{"compound": "Rb₄AgIn₃", "space_group": "Im3̄m", "method": "ML-HSE06 with spin-orbit coupling", "estimated energy band gap [eV]": 0.03}